cubic Tl3MnNi4As12 (Im-3) by ML-r2SCAN+U -> ΔHf -0.18 eV atom⁻¹
tetragonal Li2SrTiSe4 (I-42m) by ML-r2SCAN -> ΔHf -1.58 eV atom⁻¹